Surrogate-model predictions for known or invented materials.

Compound & Space group & Case & Functional & Work function [eV] \\
\hline
(016)-oriented ordered Sr0.5Ca0.5Ni5 surface & Pmmm & - & ML-r2SCAN & 3.61 \\
Ba2LaSnSe5 & Cmc21 & (110) surface & ML-r2SCAN+rVV10 & 4.08 \\
(031)-oriented YMg5Cu2 surface & Immm & - & ML-r2SCAN & 3.56 \\
Ti3Zn2N2 & R-3m & (0001) surface & ML-r2SCAN & 4.41 \\
(0001)-oriented YZnIn surface & P63mc & - & ML-r2SCAN+rVV10 & 2.73 \\
(001)-oriented Mg4Sc2CoAg8 surface & Pnma & - & ML-r2SCAN & 3.91 \\
(111)-oriented LaPd7 surface & Fm-3m & - & ML-r2SCAN & 4.13 \\
(100)-oriented La7Rh3 surface & I-4m2 & - & ML-r2SCAN & 2.64 \\
Nb4Cr3Ru & Pmmm & (011) surface & ML-r2SCAN & 3.80 \\
HoAlCu3Au & F-43m & (110) surface & ML-r2SCAN & 3.94 \\
(101)-oriented HfZrSb surface & P4/nmm & - & ML-r2SCAN & 3.85 \\
(10-11)-oriented Li3YIn4 surface & R-3m & - & ML-PBEsol & 3.58 \\
(150)-oriented Hf2MnN surface & Cmcm & - & ML-r2SCAN & 3.66 \\
(110)-oriented Ca2Pd2ZnGa surface & Ibam & - & ML-PBEsol & 3.03 \\
(001)-oriented Y2Ir3AuCd2 surface & P-4m2 & - & ML-r2SCAN+rVV10 & 4.41 \\
(001)-oriented La2CoGeN surface & P21/m & - & ML-r2SCAN & 2.18 \\